Surrogate-model predictions

compound	space group	case	method	remark	result
bixbyite In2O3	-	Nb_In-Sb_In pair	ML-estimated HSE06	shallow levels aren't counted	transition level below conduction band (+4/+3) 0.29 eV
diamond cubic Si	Fd-3m	Co atom at an interstitial site beside Sb substituting for Si	ML-estimated HSE06	-	binding energy for all-neutral constituents 0.06 eV
β-Ga2O3	-	F on O's site next to Si on O's site	ML-estimated HSE06	-	binding energy (positive if they attract) (F_O(+1) + Si_O(-2) → F_O–Si_O(-1)) 1.34 eV
4H-SiC	-	N_C-K_i complex	surrogate HSE06	-	binding energy of the 0 complex 0.43 eV
bulk 2H-MoS2	-	substitutional Mg on the Mo site directly beside the Fe_Mo substitutional defect	ML-HSE06	-	pair binding energy at total charge -2 -0.04 eV
tetragonal rutile SnO2	-	C on O's site next to Fe on Sn's site	estimated HSE06	shallow levels aren't counted	transition level above valence band (0/-1) 2.75 eV
alpha-Al2O3	R-3c	As on O's site next to In on Al's site	ML-HSE06	-	energy lowering upon pairing, As_O(0) + In_Al(0) → As_O–In_Al(0) 0.3 eV
monoclinic ZrO2	-	Sr_Zr-V_Zr complex	surrogate HSE06	-	binding energy (positive if they attract) (between neutral defects) 1.67 eV